Estimated by a model fitted to DFT

1. Ga2O3 (space group C2/m), migration of interstitial He, β-phase, charge 0: ML-estimated r2SCAN migration energy 0.56 eV
2. TiO2, P_i, q = +3, anatase: ML-estimated r2SCAN diffusion barrier 1.68 eV
3. AlN, Be in interstitial configuration with charge 0, wurtzite: estimated r2SCAN migration barrier 1.4 eV
4. TiSi2 (space group Fddd), substitutional Ta on the Si sublattice diffusing with a Si vacancy, C54: surrogate r2SCAN rate-limiting migration barrier 1.77 eV